Ba2 Ra3 Se10 Sr5 in R3c, carriers: electrons by ML-HSE06 without spin-orbit coupling, over all directions => electron effective mass 0.47 m_e
Br2 N2 Ti1 in C2/m by ML-r2SCAN+rVV10 => electron effective mass 3.4 m_e
Ca2ScO3Br in P4/nmm by ML-r2SCAN => electron effective mass 0.76 m_e
Sb3Mo3O11 in Pn-3 by ML-HSE06 => electron effective mass 5.0 m_e
S1 Sb2 Sr4 in P6$_{3}$/mmc by ML-r2SCAN+rVV10 => electron effective mass 0.40 m_e
H5 Mn1 Rb3 in R$\bar{3}$m by ML-r2SCAN => electron effective mass 1.57 m_e
Ba2 Fe1 O5 Tl1 in Cmc2$_{1}$ by ML-r2SCAN+U => electron effective mass 0.49 m_e
Au8 S6 Sn1 in Pna2$_{1}$ by ML-r2SCAN => electron effective mass 0.54 m_e
Na3ThF7 in P-1 by ML-r2SCAN+U => electron effective mass 0.65 m_e
Hf1 Mg6 O8 in Fm$\bar{3}$m by ML-r2SCAN => electron effective mass 0.40 m_e
MgFe(CO3)2 in P-1 by ML-r2SCAN+U => electron effective mass 8.0 m_e
Ac1 Cl9 Fr1 Ta1 in Pccm by ML-r2SCAN+rVV10 => electron effective mass 4.5 m_e
Ca3Mo2O7 in Cmc21 by ML-r2SCAN+U => electron effective mass 5.0 m_e
Ba3 Ga10 O20 Ti1 in C2/m by ML-r2SCAN => electron effective mass 1.39 m_e
Ge2 La6 Mn1 S14 in P3 by ML-r2SCAN => electron effective mass 1.69 m_e
Br4 Cs2 Na1 Tl1 in P2/m by ML-r2SCAN+rVV10 => electron effective mass 0.61 m_e
F6 La1 V1 in Fm$\bar{3}$m by ML-r2SCAN+U => electron effective mass 11.5 m_e
S4H14F4Cl2Sn in P21/c by ML-r2SCAN+rVV10 => electron effective mass 1.00 m_e
Ge3 N9 Pr5 in Cmce by ML-r2SCAN => electron effective mass 0.94 m_e
Ca1 Nb4 O8 Sr2 Te1 in P2$_{1}$/m by ML-r2SCAN => electron effective mass 1.47 m_e
KNaAl2Te2S2 in P4212 by ML-r2SCAN+rVV10 => electron effective mass 0.38 m_e
Ga8Sn3Pb5O22 in Pnma by ML-r2SCAN, without spin-orbit coupling, over all directions => electron effective mass 0.79 m_e
Cu1 Ge14 H30 N2 O16 in P$\bar{1}$ by ML-r2SCAN+U+rVV10 => electron effective mass 23.0 m_e
Al3(NO4)2F3·7H2O in P-1 by ML-r2SCAN+rVV10 => electron effective mass 16.0 m_e